Estimates for ideal, clean interfaces

We ran surrogate r2SCAN+rVV10 on BaSnO3(110)/CdSiAs2(101) and found that its work per unit area to separate the interface into two free surfaces is 0.73 J/m2.

When R-3 La4Ti3O12(0001) on R-3c LaAlO3(0001) is calculated with surrogate r2SCAN+rVV10, the work per unit area to separate the interface into two free surfaces is 1.71 J/m2.

We ran surrogate r2SCAN+rVV10 on NbIr(110)/Nb(110) and found that its work per unit area to separate the interface into two free surfaces is 4.9 J/m2.

We ran surrogate r2SCAN+rVV10 on the Pb(111)–molybdenum disilicide-structured MoSi2(110) interface (remark: this method has passed no lab check, and failed one on pairs that react) and found that its reversible work per unit area to separate the interface into two free surfaces is 1.45 J/m2.

When Pm-3m ThTe(110) on Pnnm CaBr2(110) is calculated with surrogate r2SCAN+rVV10 (remark: this method failed a lab check: work of separation), the work per unit area to separate the interface into two free surfaces is 0.43 J/m2.

When ZrAl3(001)/ScSb(100) is calculated with surrogate r2SCAN+rVV10, the work per unit area to separate the interface into two free surfaces is 1.97 J/m2.

When the Sb(0001)–O-terminated delafossite-structured PdCoO2(0001) interface is calculated with surrogate r2SCAN+rVV10 (remark: this method has passed no lab check, and failed one on pairs that react), the reversible work per unit area to separate the interface into two free surfaces is 1.47 J/m2.

When TiSe2(0001)/AgInTe2(110) is calculated with surrogate r2SCAN+rVV10 (remark: this method failed a lab check: work of separation), the work per unit area to separate the interface into two free surfaces is 0.24 J/m2.

We ran surrogate r2SCAN+rVV10 on Cu(100)/SrMg(111) and found that its work per unit area to separate the interface into two free surfaces is 2.11 J/m2.

We ran surrogate r2SCAN+rVV10 on Pbam Ru5Si3(110) on F-43m CdTe(110) (remark: this method failed a lab check: work of separation) and found that its work per unit area to separate the interface into two free surfaces is 1.73 J/m2.

We ran surrogate r2SCAN+rVV10 on NiSi(011)/CuMnAs(100) and found that its work per unit area to separate the interface into two free surfaces is 2.36 J/m2.

When Nb3Si2(100)/LaMg3(110) is calculated with surrogate r2SCAN+rVV10, the work per unit area to separate the interface into two free surfaces is 2.55 J/m2.